Estimates, from a fitted model

Columns: ML-estimated bandgap [eV]; ML-estimated melting point [K]; ML-estimated bulk modulus [GPa]; ML-estimated formation enthalpy [eV/atom]; ML-estimated thermal conductivity k [W/(m K)]
Ga6Cd2Cr4Zn3Se20: 1.70 1272 49.3 -0.75 1.29
ZnSrGeS4: 3.44 1311 41.8 -1.22 1.46
SnIn2Ba6S11: 2.70 1492 41.6 -1.79 0.74
Sn2MgSrAs4: 0.80 1071 47.8 -0.52 1.62
Mg3Te3As4: 1.21 1159 38.3 -0.60 2.05
Na2Ga2Sn0.7Ge0.3S6: 2.91 986 25.3 -0.98 1.31
Ba3Tl2C3O9F2: 4.43 1164 48.1 -2.33 0.96
GdCr0.75Yb0.25O3: 2.46 2359 178 -3.32 3.76
InCrS3: 1.19 1381 64 -0.82 2.02
ZrFe0.1V1.9O7: 2.38 1621 56 -2.74 3.81
NaPS4Zn: 3.39 917 25.9 -0.82 1.65
SnMnNa2S4: 2.19 1090 34.7 -1.01 1.83
NdMg2H7Pd: 1.12 1073 64 -0.45 4.51
FeB2S4: 1.96 1228 72 -0.58 5.7
TmCrTe3: 0.09 1450 46.1 -0.95 1.16
Ga2CaSe2S2: 3.22 1244 40.5 -1.26 1.60
Pb3Zn9ZrSe14: 1.85 1291 39.9 -0.77 0.83
Bi1.4As0.6Te3: 0.22 784 37.4 -0.13 1.06
Al2Zn9Sb2P6: 1.26 1317 70 -0.37 3.47
GeTe0.96Pd0.04Se4: 1.35 712 23.0 -0.15 0.88
Ba0.9Eu0.1Au2S2 [I41/amd]: 2.10 1279 39.8 -1.00 0.85
K2InP1.94Nb0.06S7: 2.39 894 18.0 -0.85 1.00
Zr4CaN6: 2.00 2449 186 -1.79 5.1
Zn0.49Mn0.51Te: 2.14 1304 41.4 -0.53 3.89
Bi1.2Sb0.8O2S: 1.66 1025 51 -1.04 1.04
Nb0.2In0.87Ga0.13P0.8: 0.99 1142 68 -0.36 2.45
Hg6As1.6P2.4PbCl6: 2.11 660 32.5 -0.58 0.464
GaAs0.9Bi0.1: 0.82 1236 73 -0.36 8.5
K2CsP: 1.14 851 17.7 -0.40 0.74
BaCu2SiS1.16Se2.84: 2.71 1234 59 -0.99 0.66
Fe3Bi2S2Cl8 [#12]: 1.92 778 27.5 -0.93 0.85
TaAg2KS4: 2.43 1032 24.3 -0.83 0.63